Surrogate-model predictions for possibly hypothetical materials:

With ML-r2SCAN meta-GGA, we obtain for orthorhombic YMo10Si2 [Immm, #71] a K0 of 218 GPa.